Formula; Symmetry; Case; Theory; Remark; Result
TaMgYN3; P-4m2; -; ML-DFT (PBEsol); -; ρ(300 K) 39.6 μΩ cm
Cd0.375Mg0.625S0.9375Te0.0625–Si0.28125Ge0.71875 heterointerface (substrate: Ge(110)); -; -; ML-HSE06+SOC; this method failed a lab check; conduction-band edge of Si0.28125Ge0.71875 above that of Cd0.375Mg0.625S0.9375Te0.0625 -0.01 eV
Ba35GeO36; P3m1; O vacancy, in the growth that favours it most; ML-r2SCAN with HSE06 band edges; further charges may be stable; formation energy with the Fermi level at midgap 0.23 eV
MgSr2P2; Cmc21; -; ML-r2SCAN+rVV10; -; mh* 0.82 m0
PdSe2; Pbca; (001) face, from the bulk band edges; ML-HSE06 hybrid DFT; -; ionization potential 5.14 eV
non-crystalline silicon hafnium oxynitride (Hf/(Si+Hf) = 0.22, N/(N+O) = 0.07); -; -; ML-r2SCAN+rVV10; a learned potential made the glass; dens. 3.66 g/cc
a-Fe0.45Co0.23Ge0.22Ta0.1; -; -; ML-r2SCAN meta-GGA; a learned potential made the glass; dens. 9.38 g/cc
KAgV2Te2O12; Cm; -; ML-r2SCAN+U+rVV10; -; mh* 6.4 m0
GaLaO3; Pnma; neutral Va_Ga center, gallium-rich environment; ML-r2SCAN meta-GGA; -; energy of formation 9.10 eV
Y6AuNi2Te3; P-43m; -; ML-r2SCAN meta-GGA; -; modulus of rigidity (G) 32.7 GPa
GaP3N6; C2/c; neutral Va_N center, nitrogen-rich environment; ML-r2SCAN meta-GGA; -; energy of formation 2.83 eV
non-crystalline silicon aluminum boron oxynitride (Al/(Si+Al+B) = 0.2, B/(Si+Al+B) = 0.16, N/(N+O) = 0.4); -; -; ML-r2SCAN+rVV10; a learned potential made the glass; formation energy per atom -2.10 eV per atom